ML estimates for real and hypothetical materials

The H–N exchange defect in C18H16FNO (P21) (charge: 0) was studied in ML-r²SCAN, where its E_f (close antisite pair) equals 1.07 eV.